# Surrogate-model predictions for materials that may not exist

ML-DFT-r2SCAN predicts that AlCa<sub>2</sub>Sn<sub>3</sub> (P6<sub>3</sub>/mmc) has a plasma frequency of 3.56 eV.

an ML model of a dielectric-dependent hybrid+SOC predicts that β-Al1.5In0.5O3/β-Al0.75Ga1.25O3 on β-Ga2O3(−201) (remark: this method failed a lab check) has a conduction band offset of β-Al<sub>0.75</sub>Ga<sub>1.25</sub>O<sub>3</sub> with respect to β-Al<sub>1.5</sub>In<sub>0.5</sub>O<sub>3</sub> of -0.42 eV.

ML-r2SCAN+rVV10 gives a neutral missing tellurium atom in AgTe<sub>2</sub>Y (P-42<sub>1</sub>m) (Te-rich) a defect formation enthalpy ΔH<sub>f</sub> of 2.98 eV.

ML-DFT-r2SCAN gives amorphous Fe89Si8B3 (remark: a learned potential made the glass; the modulus is about 15% above a fully relaxed glass's) an elastic modulus (E) of 150 GPa.

ML-DFT-r2SCAN predicts that glassy Si-Ti-Sr-O (cation ratio Si:Ti:Sr = 57:35:8) (remark: a learned potential made the glass) has an ε<sub>s</sub> of 8.5.

ML-r2SCAN+rVV10 predicts that GeV<sub>5</sub> (111) (P4<sub>2</sub>/mmc) has an E<sub>vac</sub> − E<sub>F</sub> of 4.07 eV.

ML-DFT-HSE06 gives Co on Mg's site in MgZnSn2Se4S2 (Cmc21) (remark: further charges may be stable) a donor level (+/0) above E<sub>v</sub> of 0.17 eV.

ML-r2SCAN+rVV10 predicts that SSeSn (P2<sub>1</sub>/m) has a formation energy from the elements of -0.45 eV/atom.

ML-DFT-r2SCAN gives Ba<sub>7</sub>Br<sub>48</sub>Ca<sub>16</sub>Hg (0001) (P31m) a surface energy γ of 0.11 J m-2.

ML-r2SCAN+U+rVV10 predicts that MnIn2Br2F2 (C2/m) has a CBM effective mass of 0.50 mₑ.

ML-r2SCAN+rVV10 predicts that a neutral missing selenium atom in Al<sub>4</sub>As<sub>4</sub>HgSe (R3m) (Se-rich) has a defect formation enthalpy ΔH<sub>f</sub> of 1.70 eV.

ML-r2SCAN+rVV10 gives amorphous As27Ge21S52 (remark: a learned potential made the glass) a formation energy of -0.16 eV/atom.

ML-DFT-r2SCAN predicts that an isolated Sn impurity in Ga (I4/mmm) has a solution enthalpy referenced to the pure solute element of 0.68 eV.

ML-RPBE predicts that HfIrNi (210) (Pnma) has a hydrogen adsorption energy calculated with the RPBE functional of -0.64 eV.

an ML model of a dielectric-dependent hybrid+SOC predicts that SrHfO3/PbHfO3 on PrScO3(001) (remark: this method failed a lab check) has a conduction band offset of PbHfO<sub>3</sub> with respect to SrHfO<sub>3</sub> of -1.77 eV.

ML-r2SCAN+U gives La<sub>7</sub>Na<sub>4</sub>O<sub>24</sub>Ru<sub>4</sub>Sc (P1) a bulk modulus B of 125 GPa.